Surrogate-model predictions

{"compound": "MgO", "space_group": "Fm-3m", "system": "I on O's site next to Zn on Mg's site", "method": "surrogate DFT-HSE06", "binding energy (positive means attraction) for EF at the VBM [eV]": -0.03}
{"compound": "baddeleyite (zirconia)", "system": "pair made of O-site N and Zr-site C", "method": "ML-estimated DFT-HSE06", "binding energy (positive means attraction) for (C_Zr–N_O)⁻³ from C_Zr⁻² + N_O⁻¹ [eV]": 0.36}
{"compound": "4H-silicon carbide", "system": "pair made of C-site P and C-site Ag", "method": "ML-predicted DFT-HSE06", "binding energy (positive means attraction) for EF at midgap [eV]": 0.58}
{"compound": "wurtzite GaN", "space_group": "P63mc", "system": "As on N's site next to Cl on N's site", "method": "ML-predicted DFT-HSE06", "binding energy (positive means attraction) for (As_N–Cl_N)⁺² from As_N⁰ + Cl_N⁺² [eV]": 0.03}